# A fitted model's guesses

Q: What does ML-r2SCAN+D3 give for amorphous S33Te67 (remark: a learned potential made the glass)?
A: The ΔE_form is 0.10 eV per atom.

Q: What does ML-r2SCAN+D3 give for a-Sb13Se19Si68 (remark: a learned potential made the glass)?
A: The ΔE_form is -0.16 eV per atom.

Q: What does ML-DFT (r2SCAN) give for a-Si0.66Al0.34OxNy (N/(N+O) = 0.13) (remark: a learned potential made the glass)?
A: The ΔE_form is -2.68 eV per atom.

Q: What does ML-DFT (r2SCAN) give for a-Si0.82Al0.15Ta0.03O1.94 (remark: a learned potential made the glass)?
A: The ΔE_form is -2.93 eV per atom.

Q: What does ML-r2SCAN+D3 give for a-Si0.1As0.1Te0.8 (remark: a learned potential made the glass)?
A: The ΔE_form is 0.09 eV per atom.

Q: What does ML-DFT (r2SCAN) give for amorphous As51Sr27Ti22 oxide (remark: a learned potential made the glass)?
A: The ΔE_form is -2.53 eV per atom.

Task: estimate the ML-r2SCAN+D3 result for amorphous Ga10Si12Se38Te40 (remark: a learned potential made the glass).
Answer: ΔE_form -0.18 eV per atom

Task: estimate the ML-r2SCAN+D3 result for a-Ge9Si30Te61 (remark: a learned potential made the glass).
Answer: ΔE_form 0.03 eV per atom